Estimates, from a fitted model

Columns: ML-estimated lattice parameter c [ångströms]; ML-estimated bulk modulus [GPa]; ML-estimated highest phonon frequency [cm⁻¹]; ML-estimated shear modulus [GPa]; ML-estimated thermal conductivity [W/(m K)]
rhombohedral Mg41Ir8 (R-3): 9.19 65 338 32 21.4
tetragonal LiCu1.96Ag0.04P2 (I4/mmm): 10.49 87 481 39 49.2
tetragonal GdNi2Pt2O (I4/mmm): 7.53 172 399 70 17.9
rhombohedral Rb0.9215K0.0285Mn0.025TaO3 (R3c): 8.44 159 677 90 4.62
hexagonal Eu3BH3S6 (P6_3/m): 6.97 38.0 1494 19 1.81
GdYMg (P-62m): 5.13 41.6 185 23 5.3
hexagonal SmPdPb (P-62m): 4.188 86 162 37 10.0
PbMg0.2Nb0.4Ti0.38V0.02O3 (P4mm): 5.77 87 828 46 1.41
LiFe2Te2 (I4/mmm): 11.60 30.1 344 15 1.97
trigonal Ho2CH2 (P-3m1): 6.11 92 1217 63 4.85
hexagonal ZrSiPd (P-6m2): 4.972 171 366 90 8.4
hexagonal Hf9Mo4Mg0.04Ni0.96O0.84 (P6_3/mmc): 8.95 155 371 59 7.0
tetragonal Pt0.97Ni0.03Se (P4/nmm): 7.80 103 271 30 4.87
tetragonal Pr2.8Tb0.2Co29Si4B10 (P4/nmm): 8.23 198 610 90 8.6
hexagonal C6Se (P6_3/mmc): 9.12 36.1 1930 29 29.5
hexagonal Gd0.7Sm0.3Co3B2 (P6/mmm): 3.933 190 641 110 22.7